Approximate values from a learned model for possibly hypothetical materials (not calculations)

[ML-r²SCAN+rVV10 with HSE06 band edges] FePt(101) (P4/mmm)/InN(10-10) (P6_3mc) (remark: this method failed a lab check): electron barrier = -0.59 eV
[ML-r2SCAN] amorphous Si54Sr42Ta4 oxynitride with 34% N (remark: a learned potential made the glass): formation energy = -2.45 eV/atom
[ML-r2SCAN] KIn2Se4 (Fd-3m): shear modulus = 7.0 GPa
[ML-r²SCAN+rVV10] Re(0001)–LiF(001) interface (remark: this method failed a lab check): work of separation = 0.38 J/m²
[ML-r²SCAN+rVV10] Au(100) contact to single-layer GaSe: unrelaxed work of separation = 0.55 J/m²
[ML-r²SCAN+rVV10] monolayer GaS on Rh(111): unrelaxed work of separation = 1.23 J/m²
[ML-HSE06 with spin–orbit coupling] Si0.59375Ge0.40625/Ge heterostructure on a (001) Si0.9375Sn0.0625 substrate (remark: this method failed a lab check): electron barrier from the first layer into the second = 0.26 eV
[ML-r²SCAN+rVV10] AlInP2(100) (P-4m2) [zincblende (110)] on top of BaSnF6(01-12) (R-3) (remark: this method failed a lab check): work of separation = 0.87 J/m²
[an ML model of a learned potential] amorphous Se-As-Si-Ga (21 at.% As, 10 at.% Si and 4 at.% Ga, balance Se): density = 3.90 g/cm³
[ML-r²SCAN with HSE06's shift] amorphous Si32.9Mg8.2O28.2N30.6 (remark: a learned potential made the glass; this method failed a lab check): predicted Tauc gap = 5.10 eV
[ML-r²SCAN+rVV10] AuLa2Te4 (P2_1/m): predicted band gap = 0.00 eV
[ML-r2SCAN] Ag (Fm-3m), dilute Ga solute: heat of solution from its element = -0.03 eV